Estimates, from a fitted model

Columns: ML-estimated heat of formation [eV/atom]; ML-estimated volume per atom V₀ [Å³/atom]; ML-estimated melting point T_m [K]; ML-estimated thermal conductivity [W/m·K]; ML-estimated Young's modulus E [GPa]
Sm2Pb2O7 [Fd-3m]: -2.31 14.11 1800 1.9 183
YbAgF4: -3.19 13.47 1200 1.7 77
HgCr₂Rb₂I₁₀: -0.79 39.8 670 0.39 15.1
NBr3 [P63]: 0.18 30.0 240 1.3 12.6
B₃Nb: -0.61 8.89 2900 65 522
Ag₂CoYSe₄: -0.81 22.5 1200 0.59 52
Al₁₂Ce: -0.19 18.26 1200 32 117
TiNi2Rh: -0.48 12.55 1700 31 255